compound  symmetry  case  functional  remark  result
intermetallic MoRh3  P63/mmc  Rh vacancy diffusion, path: the easiest  ML-r²SCAN on a learned potential's paths  -  migration energy 2.25 eV
amorphous Ta2O5–TiO2–Al2O3–SiO2 (29.5 mol% Ta2O5, 36 mol% TiO2, 14.4 mol% Al2O3, 20.1 mol% SiO2)  -  -  ML-r²SCAN+rVV10  a learned potential made the glass  volumetric mass density 5.33 g/cm3
MgB4S7  P6122  (0001) surface  ML-DFT (r2SCAN)  -  γ_surf 0.32 J/m^2
PbTi0.25Sn0.75O3/KSb0.5Nb0.5O3 heterostructure, coherently strained to (001)-oriented KTaO3  -  -  an ML model of a dielectric-dependent hybrid + spin-orbit coupling  this method failed a lab check  barrier height for electrons going from PbSn0.75Ti0.25O3 to KNb0.5Sb0.5O3 0.16 eV